# Predictions of a model fitted to DFT for materials that may not exist (not calculations)

ZnGa2TeS3 (P1) was studied in ML-r²SCAN with spin–orbit coupling, where its r2SCAN gap with the coupling equals 2.13 eV. Within ML-r²SCAN with spin–orbit coupling, ordered Rb1.5Li2.5ReH11 (P21) is found to have a r2SCAN gap with the coupling of 4.09 eV.